# A fitted model's guesses for possibly hypothetical materials

1. TbCoI(1 0 1) surface in P4₂/mmc: ML-r²SCAN surface energy 0.40 J/m²
2. AuCu(1 1 1) surface in Pm3̄m: ML-r²SCAN surface energy 1.22 J/m²
3. Cu₂PtO₄(1 0 0) surface in C2/m: ML-r²SCAN surface energy 0.34 J/m²
4. Zr₂S₃F₃(1 1 1) surface in Pm3̄m: ML-r²SCAN surface energy 0.31 J/m²
5. ordered In₀.₆Ga₀.₄Sb(112̄0) surface in R3m: ML-r2SCAN+rVV10 surface energy 0.55 J/m²
6. LiCd₂InTe₄(1 0 0) surface in I4̄: ML-r²SCAN surface energy 0.40 J/m²
7. BiTa3C4 in C2/m, (101) surface: ML-r²SCAN surface energy 0.94 J/m²
8. Fr in P6/mmm, (21-30) surface: ML-r²SCAN surface energy 0.07 J/m²
9. KAlBi(0 1 0) surface in C2/m: ML-r²SCAN surface energy 0.34 J/m²
10. Ba4LaCu3S3F8 in C2/c, (11-1) surface: ML-r²SCAN surface energy 0.53 J/m²
11. CuMo(1 1 0) surface in Pm3̄m: ML-r2SCAN+rVV10 surface energy 2.48 J/m²
12. Ge₃SeO₈(3 1 1̄) surface in C2/m: ML-r²SCAN surface energy 0.57 J/m²
13. Ag2GeOS2 in Imm2, (011) surface: ML-r²SCAN surface energy 0.29 J/m²
14. TiSe₅(0001) surface in P3̄m1: ML-r2SCAN+rVV10 surface energy 0.17 J/m²
15. Ba₆PdTe₃(101̄0) surface in P3̄m1: ML-r2SCAN+rVV10 surface energy 0.42 J/m²
16. Au4P2O5 in Pnna, (100) surface: ML-r²SCAN surface energy 0.35 J/m²
17. Cu3Hg3AlSiTe8 in P-4, (103) surface: ML-r2SCAN+rVV10 surface energy 0.46 J/m²
18. Li₂ZrAs₂Rh₂Se₅(1 1 1) surface in Pmm2: ML-r2SCAN+rVV10 surface energy 0.90 J/m²
19. AgAu₂SiTe₄(1 1 0) surface in I4̄2m: ML-r²SCAN surface energy 0.26 J/m²
20. La5N3 in P4/mmm, (110) surface: ML-r²SCAN surface energy 0.66 J/m²
21. Cd₁₁Mg₄AlPTe₁₅(0 0 1) surface in Cm: ML-r²SCAN surface energy 0.34 J/m²
22. germanium oxide(2 0 1̄) surface in C2/m: ML-r²SCAN surface energy 0.70 J/m²
23. Li₁₄Pt₃Au₂B₁₀Tc₁₀(0001) surface in R3̄m: ML-r2SCAN+D4 surface energy 0.72 J/m²
24. V₅Pt₃(0 1 1) surface in Amm2: ML-r²SCAN surface energy 2.33 J/m²
25. CuHgSiPSe₂(1 1 0) surface in C2/m: ML-r²SCAN surface energy 0.26 J/m²
26. Sr₂InCoN₂(0 0 1) surface in P4₂/mnm: ML-GGA-PBEsol surface energy 0.85 J/m²
27. SrCd₄Sn₃Bi₄H₃I(1 0 2) surface in P2₁/c: ML-r2SCAN+rVV10 surface energy 0.45 J/m²
28. Ta3In2Ga3Cu12 in P-6m2, (11-22) surface: ML-r²SCAN surface energy 1.55 J/m²
29. WB₂S₄(112̄0) surface in P3: ML-r2SCAN+rVV10 surface energy 1.61 J/m²
30. Ti₇Zn₇Ga₄(011̄2) surface in P3̄m1: ML-r²SCAN surface energy 1.67 J/m²
31. Cs2K3NpO6 in C2/m, (001) surface: ML-r²SCAN surface energy 0.34 J/m²
32. Cr3RhAs4 in P2/m, (110) surface: ML-r²SCAN surface energy 1.18 J/m²